At the ML-r²SCAN+rVV10 with HSE06 band edges level, a Sb$_{2}$Te(0001) contact on cubic gallium nitride (110), lattice match 2 (remark: this method failed a lab check) shows a Φ$_{Bn}$ of 1.13 eV.

At the ML-r²SCAN+rVV10 level, a-La$_{0.39}$Ti$_{0.35}$Ta$_{0.26}$O$_{1.935}$ (remark: a learned potential made the glass) shows an energy of formation of -3.47 eV/atom.

At the ML-r²SCAN with HSE06's shift level, a-Ge$_{27}$Sb$_{25}$Se$_{25}$W$_{23}$ (remark: a learned potential made the glass; this method failed a lab check) shows an estimated optical band gap (Tauc) of 1.10 eV.

According to ML-r²SCAN+U, the (001) facet of NaBaBO$_{3}$ in C2/m, No. 12 (from the bulk band edges) has a VBM depth below vacuum of 3.68 eV.

According to ML-r²SCAN with HSE06 band edges, N-terminated diamond(110) covered by VPd$_{2}$ (remark: this method failed a lab check) has a Φ$_{Bn}$ of 2.50 eV.

At the ML-r²SCAN level, the (010) facet of Cs$_{4}$S$_{2}$Te$_{9}$ in C2/c, No. 15 shows a VBM depth below vacuum of 4.07 eV.

According to ML-r²SCAN+D3, amorphous Si10Sb27Se36Te27 (remark: a learned potential made the glass) has a ΔE$_{f}$ of -0.15 eV/atom.

At the ML-r²SCAN level, In3Cu on amorphous SiO2 (remark: a learned potential made the glass) shows a work of separation W$_{sep}$ without relaxation of 0.04 J/m^2.

At the ML-r²SCAN+rVV10 level, Mn3VSe4 in Cmm2 shows a shear modulus μ of 17.3 GPa.

At the ML-r²SCAN+rVV10 with HSE06 band edges level, a tantalum(110) contact on lead sulfide (100) (remark: this method failed a lab check) shows a Φ$_{Bn}$ of 0.09 eV.

At the ML-r²SCAN+rVV10 level, amorphous As25Ta36Te39 (remark: a learned potential made the glass) shows a Young's modulus of 46.6 GPa.

According to ML-r²SCAN with hybrid band edges, gallium nitride with an a-Si$_{0.7}$Ga$_{0.3}$O$_{1.13}$N$_{0.48}$ overlayer (remark: a learned potential made the glass; this method failed a lab check) has a conduction band offset E$_{c}$(Si$_{0.7}$Ga$_{0.3}$O$_{1.13}$N$_{0.48}$) − E$_{c}$(GaN) of 2.39 eV.

According to an ML model of a dielectric-dependent hybrid with spin–orbit coupling, the β-(Al$_{0.375}$Ga$_{0.625}$)$_{2}$O$_{3}$–β-(Al$_{0.75}$In$_{0.25}$)$_{2}$O$_{3}$ heterointerface, coherently strained to (010)-oriented β-Al$_{0.5}$In$_{0.5}$GaO$_{3}$ (remark: this method failed a lab check) has a conduction band offset E$_{c}$(β-Al$_{1.5}$In$_{0.5}$O$_{3}$) − E$_{c}$(β-Al$_{0.75}$Ga$_{1.25}$O$_{3}$) of 0.14 eV.

According to ML-r²SCAN, the Se impurity in Ni at T = 500 K has a free energy of grain boundary segregation of -0.93 eV.

At the ML-r²SCAN with HSE06's shift level, a-Hf$_{0.73}$Si$_{0.23}$La$_{0.04}$O$_{1.98}$ (remark: a learned potential made the glass; this method failed a lab check) shows an estimated optical band gap (Tauc) of 5.71 eV.

At the ML-r²SCAN with HSE06 band edges level, a tellurium-for-fluorine substitution (TeF) in BaSiF$_{6}$ in R-3m, No. 166 (at the chemical potential limit most favorable to the defect) (remark: further charges may be stable) shows a formation energy (E$_{F}$ = E$_{g}$/2) of 3.38 eV.

At the ML-r²SCAN+rVV10 level, the nickel monoaluminide (110)/C-terminated antiperovskite-type Ti$_{3}$AlC(001) interface (remark: this method failed a lab check) shows an interfacial work of separation of 3.04 J/m^2.

At the ML model of a dielectric-dependent hybrid with spin–orbit coupling level, KTa0.25Sb0.75O3/KTaO3 on La0.5Bi0.5In0.5Y0.5O3(001) (remark: this method failed a lab check) shows a valence band offset E$_{v}$(KTa$_{0.25}$Sb$_{0.75}$O$_{3}$) − E$_{v}$(KTaO$_{3}$) of -0.24 eV.

At the ML-HSE06 with spin–orbit coupling level, the AlAsSb (Sb fraction 0.6875)–Hg$_{0.125}$Mg$_{0.875}$S$_{0.3125}$Se$_{0.6875}$ heterointerface, coherently strained to (110)-oriented GaSb (remark: this method failed a lab check) shows a valence band offset E$_{v}$(AlAs$_{0.3125}$Sb$_{0.6875}$) − E$_{v}$(Hg$_{0.125}$Mg$_{0.875}$S$_{0.3125}$Se$_{0.6875}$) of 1.73 eV.

At the ML-r²SCAN+rVV10 level, yttrium scandate (100) deposited on silver oxide (110) (remark: this method failed a lab check) shows an interfacial work of separation of 1.39 J/m^2.

According to ML-r²SCAN, CaCdI$_{4}$ in Cmcm, No. 63 has an estimated band gap of 3.06 eV.

At the ML-r²SCAN+rVV10 level, RbGdSe$_{4}$ in P4/nbm, No. 125 shows a bulk modulus K of 40.1 GPa.

At the ML-r²SCAN level, the (101) facet of Y$_{2}$GeO$_{5}$ in P-1, No. 2 shows a surface energy σ of 1.06 J/m^2.

According to ML-r²SCAN, the neutral copper vacancy (VCu) in CuPtZn$_{2}$ in Pnma, No. 62 (Cu-rich) has an energy of formation of 0.55 eV.

At the ML-r²SCAN+rVV10 level, Bi$_{2}$Sb$_{2}$TeSe$_{5}$S$_{2}$ in P-1, No. 2 shows a formation energy from the elements of -0.29 eV/atom.

According to ML-r²SCAN, amorphous Si61Sr20La19 oxynitride with 21% N (remark: a learned potential made the glass) has an estimated band gap including tail states of 3.48 eV.

According to ML-r²SCAN+rVV10 with HSE06 band edges, the lanthanum(001)/rock salt-type potassium bromide (110) interface has a Φ$_{Bn}$ of 0.89 eV.

According to ML-r²SCAN+rVV10, Sn$_{4}$GeO$_{6}$ in Cc, No. 9 has a m$_{e}$* of 0.91 m₀.

According to ML-r²SCAN+rVV10 with HSE06 band edges, an iridium(100) contact on xenon(110) (remark: this method failed a lab check) has a Φ$_{Bn}$ of 3.82 eV.

At the ML-r²SCAN level, K$_{5}$Na$_{5}$Si$_{3}$Sn$_{2}$O$_{15}$ in Pna2$_{1}$, No. 33 shows a m$_{e}$* of 0.53 m₀.

At the ML-r²SCAN with HSE06 band edges level, diamond(001) covered by nickel antimonide (remark: this method failed a lab check) shows a Φ$_{Bn}$ of 4.48 eV.

At the ML-r²SCAN level, CaWO$_{4}$ in I-4m2, No. 119 shows a mean linear CTE at 300 K of 4.2 ppm/K.